Rough figures, taken from calculations and perturbed at random.

Going by approximate HSE06, the bulk-to-interface segregation energy ΔE_seg (Si0.5Ge0.5 bulk reference) for F_i at the Si0.5Ge0.5/Si(111) heterointerface (1.95×10¹⁴ cm⁻²) (remark: the alloy is an ordered stand-in) should be about 0.01 eV.
The approximate r2SCAN prediction for the bulk-to-interface segregation energy ΔE_seg (In0.5Ga0.5As bulk reference) of Cd in place of Al, Ga or In at the interface of In0.5Al0.5As on In0.5Ga0.5As(001) (0.72×10¹⁴ per cm²) is 0.0 eV.
Approximate r2SCAN predicts the bulk-to-interface segregation energy ΔE_seg (Al0.25Ga0.75N bulk reference) for In_Al or In_Ga at the Al0.25Ga0.75N/GaN(0001) interface (2.85×10¹⁴ cm⁻²) to be about 0.07 eV.
Method: approximate r2SCAN; property: bulk-to-interface segregation energy ΔE_seg (Si0.75Ge0.25 bulk reference); structure: interstitial Li at the Si/Si0.75Ge0.25(001) interface (0.83×10¹⁴ cm⁻²) (remark: the alloy is an ordered stand-in); value: about 0.03 eV.
[approximate r2SCAN] The bulk-to-interface segregation energy ΔE_seg (Al0.25Ga0.75As bulk reference) for Ge in place of Al or Ga at the interface of Al0.25Ga0.75As on GaAs(001) (0.78×10¹⁴ per cm²) is 0.06 eV.
According to approximate HSE06, the bulk-to-interface segregation energy ΔE_seg (In0.5Ga0.5P bulk reference) for In0.5Al0.5P on In0.5Ga0.5P(001) with H incorporated interstitially at the interface (1.55×10¹⁴ cm⁻²) equals about 0.1 eV.
With the approximate HSE06 functional, the bulk-to-interface segregation energy ΔE_seg (Al0.5Ga0.5As bulk reference) for antimony occupying the arsenic site at the boundary between the Al0.5Ga0.5As layer and the underlying GaAs(001) (1.56×10¹⁴ cm⁻²) works out to about -0.08 eV.
According to approximate r2SCAN, the segregation energy relative to bulk germanium for the Ge/Si(111) heterojunction with B on an interfacial Ge or Si site (1.95×10¹⁴ cm⁻²) equals 0.09 eV.
The segregation energy relative to bulk silicon obtained with approximate r2SCAN for O_i at the GaP/Si(001) heterointerface (0.84×10¹⁴ cm⁻²) is -0.1 eV.
Q: What is the approximate HSE06 segregation energy relative to bulk silicon for Tl in place of Si at the interface of GaP on Si(001) (1.69×10¹⁴ per cm²)? A: about -0.73 eV.
Within approximate r2SCAN, the bulk-to-interface segregation energy ΔE_seg (Si0.5Ge0.5 bulk reference) for S in place of Ge or Si at the interface of Si0.5Ge0.5 on Si(111) (0.65×10¹⁴ per cm²) (remark: the alloy is an ordered stand-in) comes to about -0.13 eV.
The approximate HSE06 value of the bulk-to-interface segregation energy ΔE_seg (InP bulk reference) for In0.5Ga0.5As on InP(001) with F incorporated interstitially at the interface (1.43×10¹⁴ cm⁻²) is -0.19 eV.
Based on approximate r2SCAN, the bulk-to-interface segregation energy ΔE_seg (Si0.75Ge0.25 bulk reference) for In_Ge or In_Si at the interface between Si and the Si0.75Ge0.25(001) substrate (0.83×10¹⁴ cm⁻²) (remark: the alloy is an ordered stand-in) is estimated at about 0.10 eV.
The short answer is that the approximate HSE06 segregation energy relative to bulk silicon for the Ge/Si(001) heterojunction with Al on an interfacial Ge or Si site (1.69×10¹⁴ cm⁻²) is about -0.63 eV.
The approximate r2SCAN segregation energy relative to bulk germanium for Si0.5Ge0.5 on Ge(001) with a substitutional Zn impurity (Ge or Si site) at the interface (0.78×10¹⁴ cm⁻²) (remark: the alloy is an ordered stand-in) is 0.11 eV.
Here the segregation energy relative to bulk germanium for P in place of Ge or Si at the interface of Ge on Si0.25Ge0.75(001) (1.59×10¹⁴ per cm²) (remark: the alloy is an ordered stand-in) is given by approximate HSE06 as -0.02 eV.
